Within ML-r2SCAN+rVV10, Cr(110)/Mg-terminated KMgF3(001) (cubic perovskite type) (remark: this method failed a lab check) is found to have a W_sep of 0.59 J/m².

Within ML-r2SCAN+rVV10, Pt(111)/MoSi2(101) (molybdenum disilicide type) (remark: this method failed a lab check) is found to have a W_sep of 4.50 J/m².